# Machine-learning estimates (not first-principles results)

ML-r2SCAN+rVV10 run on rutile IrO2(110)/cubic TiIr3(100) stack (remark: this method failed a lab check) finished: separation work = 4.03 J/m2
ML-r2SCAN+rVV10 run on tetragonal Bi2O2Te(103)/cubic Sc3InN(100) stack, fit 4 (remark: this method failed a lab check) finished: separation work = 2.41 J/m2
ML-r2SCAN+rVV10 run on tetragonal TaAs(001)/monoclinic HfZrO4(102) [ferroelectric hafnia (210)] stack (remark: this method failed a lab check) finished: separation work = 2.31 J/m2
ML-r2SCAN+rVV10 run on Pmmn Cu3Al(100) on P42/mnm MgSb2O6(100) (remark: this method failed a lab check) finished: separation work = 2.21 J/m2
ML-r2SCAN+rVV10 run on Fm-3m Cs2PbCl6(111) on Pm-3m PbTiO3(110) (remark: this method failed a lab check) finished: separation work = 0.46 J/m2
ML-r2SCAN+rVV10 run on tetragonal TlSe(100)/P4Si3O12(110) (I-43d) stack (remark: this method failed a lab check) finished: separation work = 0.37 J/m2
ML-r2SCAN+rVV10 run on tetragonal SrHCl(101)/tetragonal Pb2ZrTiO6(100) [perovskite (110)] stack (remark: this method failed a lab check) finished: separation work = 1.30 J/m2
ML-r2SCAN+rVV10 run on trigonal SiTe2(0001)/SiC(111)B (F-43m) stack, fit 2 (remark: this method failed a lab check) finished: separation work = 1.32 J/m2
ML-r2SCAN+rVV10 run on trigonal ZrTe2(0001)/cubic MnO(100) stack (remark: this method failed a lab check) finished: separation work = 0.58 J/m2
ML-r2SCAN+rVV10 run on hexagonal MoC(10-10)/tetragonal Ba3In2O6(001) stack (remark: this method failed a lab check) finished: separation work = 0.94 J/m2
ML-r2SCAN+rVV10 run on cubic CsCl(110)/trigonal SrMg2As2(10-11) stack (remark: this method failed a lab check) finished: separation work = 0.40 J/m2
ML-r2SCAN+rVV10 run on palmierite-type Sr3V2O8(0001)/cubic PbS(110) stack, fit 2 (remark: this method failed a lab check) finished: separation work = 0.54 J/m2
ML-r2SCAN+rVV10 run on tetragonal MoO2(100)/orthorhombic Sr3Sn2O7(100) stack (remark: this method failed a lab check) finished: separation work = 0.44 J/m2
ML-r2SCAN+rVV10 run on hexagonal TaB2(10-11)/hexagonal Sc5Si3(0001) stack (remark: this method failed a lab check) finished: separation work = 2.73 J/m2
ML-r2SCAN+rVV10 run on trigonal CaMg2N2(0001)/rock-salt SrPo(100) stack (remark: this method failed a lab check) finished: separation work = 0.46 J/m2
ML-r2SCAN+rVV10 run on P6/mmm YSi2(10-10) on R-3m RbDyO2(10-11) (remark: this method failed a lab check) finished: separation work = 0.84 J/m2